Values estimated by a neural network for possibly hypothetical materials (not first-principles results)

When Hf migration by the vacancy mechanism in Mg6HfO8 (P21212) (charge: 2, path: the easiest) is calculated with ML-HSE06 on a learned potential's paths, the migration barrier Em is 2.65 eV.
We ran ML-r2SCAN+rVV10 with HSE06 band edges on the Pnma GaO2H(100)/R-3m AgInO2(01-12) heterojunction, lattice match 2 and found that its VBO (film − the substrate) is -2.27 eV.
When BaAg12 (I4/mmm) is calculated with ML-r²SCAN, the free-carrier plasma frequency is 5.08 eV.
When monolayer ZrS3 on Os(0001) is calculated with ML-r2SCAN+rVV10 with HSE06 band edges (remark: this method failed a lab check), the φBn is 0.14 eV.
When P2O5–WO3 glass (73.9 mol% P2O5, 26.1 mol% WO3) is calculated with ML-r2SCAN with HSE06's shift (remark: a learned potential made the glass; this method failed a lab check), the estimated optical band gap (Tauc) is 4.47 eV.
We ran ML-r²SCAN on a neutral Hf vacancy in HfNbC (P4/nmm) (Hf-rich) and found that its E_f is 4.93 eV.
We ran ML-r²SCAN on SrAl2Sb2O7 (R-3) and found that its modulus of rigidity is 27.7 GPa.
When a pair of Ca_La and La_Ca antisite defects in Bi2La2Ca (P4/mbm, No. 127) (charge: 0) is calculated with ML-r²SCAN, the total energy change on exchanging the positions of two nearby atoms is 0.29 eV.